Al0.4375In0.5625As–In0.6875Al0.3125As0.25P0.75 heterointerface grown on InAs0.0625P0.9375(001) by ML-HSE06 + SOC (remark: this method failed a lab check) → conduction band discontinuity ΔE_c (positive if higher in In0.6875Al0.3125As0.25P0.75) 0.15 eV
Y11Au4Cd9 (space group Cmmm), (120) surface by ML-DFT (r2SCAN) → E_vac − E_F 3.45 eV